Machine-learning estimates, not calculations

Formula & Method & Remark & Work of separation W_sep [J/m^2] \\
\hline
C2/m Nb6C5(11-1) on R-3m LiPb(10-11) & ML-predicted r2SCAN+rVV10 & - & 2.2 \\
orthorhombic Cu3Ge(100)/orthorhombic ScGe(010) interface & ML-predicted r2SCAN+rVV10 & - & 2 \\
tetragonal Zr5Te4(100)/cubic YMg(100) interface & ML-predicted r2SCAN+rVV10 & - & 1.4 \\
P63/mmc Ho(10-10) on P-62m Pd2Si(11-21) & ML-predicted r2SCAN+rVV10 & - & 3.3 \\
Immm Ti3B4(001) on P42/mnm MoO2(001) & ML-predicted r2SCAN+rVV10 & - & 3.6 \\
tetragonal MoO2(100)/tetragonal ZrO2(001) interface & ML-predicted r2SCAN+rVV10 & this method failed a lab check: work of separation & 0.6 \\
cubic TiRu(100)/cubic InTe(100) interface & ML-predicted r2SCAN+rVV10 & - & 2.8 \\
Pb(111) in contact with Ti-terminated TiB2(0001) (aluminium diboride type) & ML-predicted r2SCAN+rVV10 & this method has passed no lab check, and failed one on pairs that react & 2.9 \\
R-3m Bi(0001) on Im-3m Nb(111) & ML-predicted r2SCAN+rVV10 & - & 2.2 \\
hexagonal WS2(0001)/tetragonal TlInTe2(100) interface & ML-predicted r2SCAN+rVV10 & - & 0.2 \\
cubic Li(110)/tetragonal SrZnF4(112) interface & ML-predicted r2SCAN+rVV10 & this method failed a lab check: work of separation & 1.8 \\
trigonal PtTe2(0001)/cubic CdSe(110) interface & ML-predicted r2SCAN+rVV10 & this method failed a lab check: work of separation & 0.3 \\
cubic Cu(100)/tetragonal TaMoN(001) interface & ML-predicted r2SCAN+rVV10 & - & 2.1 \\
tetragonal Sr2TiO4(110)/hexagonal LaSeF(10-12) interface & ML-predicted r2SCAN+rVV10 & - & 1.2 \\
Fm-3m CoSi2(111) on R-3m AgInO2(01-12) & ML-predicted r2SCAN+rVV10 & this method failed a lab check: work of separation & 1.8 \\
Hf(0001) in contact with N-terminated Ta2N(−12−11) (ε-Fe2N type) & ML-predicted r2SCAN+rVV10 & this method has passed no lab check, and failed one on pairs that react & 4.9 \\
rhombohedral RbDyO2(10-14)/hexagonal CuI(11-20) interface & ML-predicted r2SCAN+rVV10 & - & 0.6 \\
cubic HfW2(100)/W(111) (Im-3m) interface & ML-predicted r2SCAN+rVV10 & - & 5.3 \\
monoclinic HfSe3(001)/monoclinic GdTaO4(001) interface & ML-predicted r2SCAN+rVV10 & - & 0.3 \\
orthorhombic NbB(001)/cubic YNiBi(110) interface & ML-predicted r2SCAN+rVV10 & this method failed a lab check: work of separation & 2.7 \\
Fm-3m Rh(111) on I4/mcm Mo5Ge3(100) & ML-predicted r2SCAN+rVV10 & - & 3.5 \\
Pnma Co2Si(001) on Pmn21 Cu2ZnSiS4(010) & ML-predicted r2SCAN+rVV10 & this method failed a lab check: work of separation & 1.2 \\
hexagonal Ta2GaC(0001)/cubic Au(110) interface & ML-predicted r2SCAN+rVV10 & - & 4 \\
monoclinic Y2MoO6(010)/rhombohedral SrCN2(01-12) interface & ML-predicted r2SCAN+rVV10 & - & 1.1 \\
orthorhombic InGaN2(010) [wurtzite (10-10)]/tetragonal Si3Ge(110) [diamond structure (100)] interface & ML-predicted r2SCAN+rVV10 & - & 2.5 \\
Fm-3m KCl(100) on Fm-3m CaS(100) & ML-predicted r2SCAN+rVV10 & - & 0.3 \\
Pm-3m Cu3Au(100) on I4/mcm Nb5Ge3(110) & ML-predicted r2SCAN+rVV10 & - & 3.6 \\
I41/amd YPO4(100) on P42/mnm MgF2(100) & ML-predicted r2SCAN+rVV10 & - & 0.8 \\
hexagonal Ti(10-11)/cubic YIr2(110) interface & ML-predicted r2SCAN+rVV10 & - & 5.4 \\
Pd(001) on SrO-ended SrTiO3(001) (cubic perovskite structure) & ML-predicted r2SCAN+rVV10 & this method failed a lab check: a work of adhesion's change between two substrates & 1.2 \\
cubic FeRh(110)/cubic CoSi(100) interface & ML-predicted r2SCAN+rVV10 & - & 3.9 \\
I4/mmm Ba3In2O6(001) on P-3m1 CaMg2N2(0001) & ML-predicted r2SCAN+rVV10 & - & 1 \\